Estimated by a model fitted to DFT

Q: What does surrogate r2SCAN give for $\mathrm{V_{Si}}$-mediated $\mathrm{Sn_{Si}}$ diffusion in cubic silicon carbide (SiC) (F$\bar{4}$3m) (3C, net charge +4)?
A: The migration barrier is 6.37 eV.

Task: estimate the surrogate HSE06 result for the ($\mathrm{Sc_{Al}}$–$\mathrm{Sn_{Al}}$) defect complex in wurtzite aluminum nitride (P6$_3$mc) (remark: shallow levels aren't counted).
Answer: charge-state transition level (1−/1+) referenced to the VBM 4.36 eV

Q: What does ML-predicted HSE06 give for the ($\mathrm{Nb_{Ti}}$–$\mathrm{Zn_{Ti}}$) defect complex in rutile titanium dioxide (P4$_2$/mnm)?
A: The E$_{bind}$ ($\mathrm{Nb_{Ti}}$[0] + $\mathrm{Zn_{Ti}}$[2−] → ($\mathrm{Nb_{Ti}}$–$\mathrm{Zn_{Ti}}$)[2−], positive = bound) is 0.1 eV.

Q: What does surrogate HSE06 give for the ($\mathrm{Al_{Ti}}$–$\mathrm{Si_{Sr}}$) defect complex in tetragonal strontium titanate (I4/mcm) (remark: shallow levels aren't counted)?
A: The charge-state transition level (1+/3+) referenced to the VBM is 0.46 eV.

Task: estimate the estimated HSE06 result for the ($\mathrm{Ga_{i}}$–$\mathrm{N_{i}}$) defect complex in wurtzite gallium nitride (P6$_3$mc).
Answer: E$_{bind}$ ($\mathrm{Ga_{i}}$[1+] + $\mathrm{N_{i}}$[1−] → ($\mathrm{Ga_{i}}$–$\mathrm{N_{i}}$)[0], positive = bound) 2.43 eV

Task: estimate the estimated HSE06 result for $\mathrm{V_{Si}}$-mediated $\mathrm{Be_{Si}}$ diffusion in cubic silicon (Si) (Fd$\bar{3}$m) (diamond-cubic, doubly negative).
Answer: migration barrier 1.82 eV

Task: estimate the ML-estimated HSE06 result for the ($\mathrm{Ba_{Zr}}$–$\mathrm{C_{O}}$) defect complex in monoclinic zirconia (P2$_1$/c).
Answer: E$_{bind}$ (neutral defects, positive = bound) 4.71 eV

Task: estimate the surrogate HSE06 result for the ($\mathrm{Fe_{i}}$–$\mathrm{Mn_{i}}$) defect complex in baddeleyite-type hafnium oxide (remark: shallow levels aren't counted).
Answer: charge-state transition level (3−/2−) referenced to the VBM 5.62 eV

Q: What does ML-HSE06 give for the ($\mathrm{Zn_{Si}}$–$\mathrm{O_{i}}$) defect complex in beta-silicon nitride (P6$_3$/m)?
A: The E$_{bind}$ (Fermi energy at the valence band edge, positive = bound) is 0.99 eV.

Task: estimate the ML-r2SCAN result for Ge migration by the interstitial mechanism in GaAs (F-43m) (zinc-blende, charge -2).
Answer: migration barrier 0.99 eV

Q: What does estimated HSE06 give for the ($\mathrm{Sn_{Ce}}$–$\mathrm{Fe_{i}}$) defect complex in ceria (CeO$_2$) (remark: shallow levels aren't counted)?
A: The charge-state transition level (0/1+) referenced to the VBM is 2.87 eV.

Task: estimate the ML-predicted HSE06 result for the ($\mathrm{Zn_{Ge}}$–$\mathrm{N_{i}}$) defect complex in rutile germanium dioxide (P4$_2$/mnm).
Answer: E$_{bind}$ ($\mathrm{Zn_{Ge}}$[0] + $\mathrm{N_{i}}$[2+] → ($\mathrm{Zn_{Ge}}$–$\mathrm{N_{i}}$)[2+], positive = bound) 1.95 eV

Task: estimate the ML-predicted HSE06 result for La on Hf's site next to a vacancy of Zr in HfZrO4 (Pc) (an ordered alloy).
Answer: E$_{bind}$ ($\mathrm{La_{Hf}}$[1−] + $\mathrm{V_{Zr}}$[0] → ($\mathrm{La_{Hf}}$–$\mathrm{V_{Zr}}$)[1−], positive = bound) 1 eV

Q: What does estimated r2SCAN give for $\mathrm{V_{C}}$-mediated $\mathrm{Ge_{C}}$ diffusion in cubic titanium carbide (TiC) (Fm$\bar{3}$m) (rock-salt)?
A: The migration barrier is 4.6 eV.

Q: What does estimated HSE06 give for the ($\mathrm{Ti_{Ge}}$–$\mathrm{Zn_{Ge}}$) defect complex in germanium-I?
A: The E$_{bind}$ ($\mathrm{Ti_{Ge}}$[0] + $\mathrm{Zn_{Ge}}$[2−] + h⁺ → ($\mathrm{Ti_{Ge}}$–$\mathrm{Zn_{Ge}}$)[1−], positive = bound) is 0.24 eV.

Task: estimate the ML-predicted HSE06 result for the ($\mathrm{Br_{O}}$–$\mathrm{V_{O}}$) defect complex in bixbyite scandium oxide.
Answer: E$_{bind}$ ($\mathrm{Br_{O}}$[1+] + $\mathrm{V_{O}}$[1+] → ($\mathrm{Br_{O}}$–$\mathrm{V_{O}}$)[2+], positive = bound) 0.23 eV